Output of a DFT surrogate for materials that may not exist.

ML-r²SCAN+rVV10 with HSE06 band edges predicts that the W(110)/β-NaFeO2-structured LiGaO<sub>2</sub>(100) interface has an electron barrier of 1.17 eV.